Estimates, from a fitted model

# ML-estimated bandgap [electron volts]
Y₅TlSe₈ | 1.73
K₂Ag₃Bi₃Se₇ | 0.77
LaNaSeS | 3.23
GdIn₂.₉₄Ga₀.₀₆S₆ | 1.26
Al₄B₁₄O₃₃Sr₆ [P1̄] | 5.62
ZnO₀.₅Se₀.₅ | 2.34
Ca₀.₉₇Te₀.₀₃Zn₂Sb₂ | 0.27
GaAs₀.₈Bi₀.₂ | 0.50
BiSbY₀.₉₈Tm₀.₀₂O₄Cl | 2.28
Pr₂Mo₄O₁₁ | 0.84
SbSH | 1.98
GaV₄S₇.₂Se₀.₈ | 0.26
SrSnSe₃ | 1.32
Cs₀.₉₅Li₀.₀₅GeI₃ | 1.61
CuVO₂ | 1.76
Cd3S4IAs | 2.47
Mg₂Al₂Te₃S₂ | 2.89
Nd₂TeS₅ | 1.73
Co(GeP)3 | 0.87
Ge₀.₇W₀.₃Se₂ | 1.23
KYb(InS₃)₂ | 1.75
Co₃Bi₆Se₁₀I | 0.60
Ho₂Te₃ | 0.95